# Surrogate-model predictions for real and hypothetical materials (not first-principles results)

With ML-r²SCAN with HSE06's shift, we obtain for melt-quenched amorphous Al₀.₆₆Zr₀.₁₈Ti₀.₁₆O₀.₆₇N₀.₆₇ (remark: a learned potential made the glass; this method failed a lab check) a predicted optical band gap (Tauc) of 3.4 eV.
Calculations on melt-quenched amorphous Ag₄As₉Se₈₇ (at.%) with ML-r²SCAN with HSE06's shift (remark: a learned potential made the glass; this method failed a lab check) yield a predicted optical band gap (Tauc) of 1.2 eV.
Calculations on melt-quenched amorphous Si₈Se₉₂ (at.%) with ML-r²SCAN with HSE06's shift (remark: a learned potential made the glass; this method failed a lab check) yield a predicted optical band gap (Tauc) of 1.5 eV.
Calculations on melt-quenched amorphous (Nb₂O₅)₀.₉₆(Al₂O₃)₀.₀₄ with ML-r²SCAN with HSE06's shift (remark: a learned potential made the glass; this method failed a lab check) yield a predicted optical band gap (Tauc) of 4.2 eV.
With ML-r²SCAN with HSE06's shift, we obtain for melt-quenched amorphous Ge₁₃Si₁₉Sb₂₅Se₄₃ (at.%) (remark: a learned potential made the glass; this method failed a lab check) a predicted optical band gap (Tauc) of 1.0 eV.
Calculations on melt-quenched amorphous (SiO₂)₀.₇₀₁(B₂O₃)₀.₂₆₆(Al₂O₃)₀.₀₃₂ with ML-r²SCAN with HSE06's shift (remark: a learned potential made the glass; this method failed a lab check) yield a predicted optical band gap (Tauc) of 8.0 eV.
With ML-r²SCAN with HSE06's shift, we obtain for melt-quenched amorphous (Bi₂O₃)₀.₄₄₂(Ta₂O₅)₀.₃₂₇(WO₃)₀.₂₃ (remark: a learned potential made the glass; this method failed a lab check) a predicted optical band gap (Tauc) of 3.8 eV.
Calculations on melt-quenched amorphous Sr₂₁P₁₀Se₆₉ (at.%) with ML-r²SCAN with HSE06's shift (remark: a learned potential made the glass; this method failed a lab check) yield a predicted optical band gap (Tauc) of 1.9 eV.
With ML-r²SCAN with HSE06's shift, we obtain for melt-quenched amorphous (ZrO₂)₀.₆₁(BaO)₀.₃₉ (remark: a learned potential made the glass; this method failed a lab check) a predicted optical band gap (Tauc) of 5.2 eV.
Calculations on amorphous Al71Si29 oxynitride with 65% N with ML-r²SCAN with HSE06's shift (remark: a learned potential made the glass; this method failed a lab check) yield a predicted optical band gap (Tauc) of 4.5 eV.
Calculations on melt-quenched amorphous Ge₂₄S₇₆ (at.%) with ML-r²SCAN with HSE06's shift (remark: a learned potential made the glass; this method failed a lab check) yield a predicted optical band gap (Tauc) of 2.4 eV.
With ML-r²SCAN with HSE06's shift, we obtain for melt-quenched amorphous Ge₄Si₃₆Te₁₁Se₄₉ (at.%) (remark: a learned potential made the glass; this method failed a lab check) a predicted optical band gap (Tauc) of 2.0 eV.
Calculations on melt-quenched amorphous Si₀.₈₂La₀.₁₈O₁.₄₁N₀.₃₃ with ML-r²SCAN with HSE06's shift (remark: a learned potential made the glass; this method failed a lab check) yield a predicted optical band gap (Tauc) of 5.5 eV.
Calculations on amorphous B49Ir48Zr3 oxide with ML-r²SCAN with HSE06's shift (remark: a learned potential made the glass; this method failed a lab check) yield a predicted optical band gap (Tauc) of 4.0 eV.
With ML-r²SCAN with HSE06's shift, we obtain for melt-quenched amorphous Al₂₁Te₅₈S₂₁ (at.%) (remark: a learned potential made the glass; this method failed a lab check) a predicted optical band gap (Tauc) of 0.7 eV.
Calculations on melt-quenched amorphous Si₀.₇₁Al₀.₂₉O₀.₈₇N₀.₆₆ with ML-r²SCAN with HSE06's shift (remark: a learned potential made the glass; this method failed a lab check) yield a predicted optical band gap (Tauc) of 5.3 eV.
Calculations on melt-quenched amorphous (Y₂O₃)₀.₈₈₃(B₂O₃)₀.₀₅₈(HfO₂)₀.₀₅₈ with ML-r²SCAN with HSE06's shift (remark: a learned potential made the glass; this method failed a lab check) yield a predicted optical band gap (Tauc) of 5.3 eV.
Calculations on melt-quenched amorphous Si₀.₈₂Y₀.₁₈O₁.₄₉N₀.₂₈ with ML-r²SCAN with HSE06's shift (remark: a learned potential made the glass; this method failed a lab check) yield a predicted optical band gap (Tauc) of 5.6 eV.
With ML-r²SCAN with HSE06's shift, we obtain for amorphous Ta55Sc23Hf22 oxide (remark: a learned potential made the glass; this method failed a lab check) a predicted optical band gap (Tauc) of 4.8 eV.
Calculations on melt-quenched amorphous Ga₈B₆₅Se₂₇ (at.%) with ML-r²SCAN with HSE06's shift (remark: a learned potential made the glass; this method failed a lab check) yield a predicted optical band gap (Tauc) of 2.3 eV.
With ML-r²SCAN with HSE06's shift, we obtain for amorphous Zr51Si28Te21 oxide (remark: a learned potential made the glass; this method failed a lab check) a predicted optical band gap (Tauc) of 4.4 eV.
Calculations on melt-quenched amorphous In₁₀P₁₆Te₄₃Se₃₁ (at.%) with ML-r²SCAN with HSE06's shift (remark: a learned potential made the glass; this method failed a lab check) yield a predicted optical band gap (Tauc) of 0.8 eV.
Calculations on melt-quenched amorphous Nb₅₇As₆P₃₇ (at.%) with ML-r²SCAN with HSE06's shift (remark: a learned potential made the glass; this method failed a lab check) yield a predicted optical band gap (Tauc) of 2.9 eV.
Calculations on melt-quenched amorphous (HfO₂)₀.₈₇(SrO)₀.₁₁(MgO)₀.₀₂ with ML-r²SCAN with HSE06's shift (remark: a learned potential made the glass; this method failed a lab check) yield a predicted optical band gap (Tauc) of 5.5 eV.